Calculated results with some random noise added

monoclinic ZrO2 [#14], C_O–Nb_Zr pair; approximate HSE06; E_b (energy released on pairing) for C_O′′ + Nb_Zr^{×} ⇌ (C_O–Nb_Zr)′′: 0.14 eV
sapphire (Al2O3), C_Al–Si_Al pair; approximate HSE06 (remark: C_Al–Si_Al(-4) can rearrange into a lower defect; C_Al–Si_Al(-4) has rearranged away from the named sites; the host may rearrange around C_Al–Si_Al(-4); C_Al–Si_Al(-4) may not be converged; the host may rearrange around C_Al(-3); some electrons of Si_Al(-3) may be the host's own); E_b (energy released on pairing) for Fermi energy at the conduction band edge: 2.48 eV
zinc-blende Si0.5Ge0.5, Ga_Si–Sb_Si pair, ordered mixed crystal; approximate HSE06; E_b (energy released on pairing) for Ga_Si′ + Sb_Si^{•} ⇌ (Ga_Si–Sb_Si)^{×}: 0.25 eV
monoclinic Ga2O3, Be_Ga–V_Ga pair; approximate HSE06 (remark: Be_Ga–v_Ga(+1) can rearrange into a lower defect; a lower state of Be_Ga–v_Ga(+1) may be missing; Be_Ga–v_Ga can rearrange into a lower defect; v_Ga(+1) can rearrange into a lower defect; the host may rearrange around v_Ga(+1); v_Ga can rearrange into a lower defect); E_b (energy released on pairing) for Be_Ga^{×} + V_Ga^{•} ⇌ (Be_Ga–V_Ga)^{•}: 0.55 eV
SnO [P4/nmm], Mg migration by the interstitial mechanism, tetragonal, charge +2; approximate r2SCAN (remark: r2SCAN's barrier changed by +0.50 eV from the smaller supercell to the larger, so it may not be converged in the cell's size); migration energy (E_m) for three-dimensional transport: 1.2 eV
monoclinic HfO2 [#14], Sr_Hf–F_i pair; approximate HSE06 (remark: Sr_Hf–F_i can rearrange into a lower defect; F_i can rearrange into a lower defect); E_b (energy released on pairing) for Sr_Hf′′ + F_i′ ⇌ (Sr_Hf–F_i)′′′: -0.06 eV
beta-Si3N4 [P63/m], Ge on Si's site next to O on N's site; approximate HSE06 (remark: the host may rearrange around Ge_Si–O_N(-3); some electrons of Ge_Si–O_N(-3) may be the host's own; the host may rearrange around O_N(-3); some electrons of O_N(-3) may be the host's own); E_b (energy released on pairing) for Fermi energy at the conduction band edge: -0.77 eV
AlN, Be_Al–Ti_Al pair; approximate HSE06; (-1/0) defect level below the bottom of the conduction band: 1.74 eV
SnO2 [#136], migration of the Zn interstitial, rutile, charge state +2; approximate r2SCAN (remark: The lowest form's or the saddle's largest moves, in the smaller cell and then in HSE06, add up to over 0.8 Å, so HSE06's value is less sure); migration energy along [0 0 1]: 0.38 eV
cubic ZnS, Ag_Zn–H_i pair; approximate HSE06; E_b (energy released on pairing) for Fermi energy at the conduction band edge: -0.43 eV
2H-WSe2, N_Se–V_Se pair; approximate HSE06 (remark: N_Se–v_Se(-2) has its parts in two layers); E_b (energy released on pairing) for N_Se′ + V_Se′ ⇌ (N_Se–V_Se)′′: -0.03 eV
ordered Hf0.5Zr0.5O2 [#7], Mg_Hf–Ti_Hf pair, ordered mixed crystal; approximate HSE06; E_b (energy released on pairing) for Mg_Hf′′ + Ti_Hf′′ ⇌ (Mg_Hf–Ti_Hf)′′′′: -0.48 eV
YF3 [#62], migration of the S interstitial, orthorhombic, charge state -2; approximate HSE06; migration energy barrier E_m parallel to the (1 0 0) plane: 1.27 eV
GaN, Fe_Ga–In_Ga pair; approximate HSE06; E_b (energy released on pairing) for neutral defects: -0.48 eV
quartz-type GeO2, N_O–P_Ge pair; approximate HSE06; (0/+1) defect level below the bottom of the conduction band: 3.57 eV
GaAs, In_Ga–H_i pair; approximate HSE06; E_b (energy released on pairing) for Fermi energy at mid-gap: -0.1 eV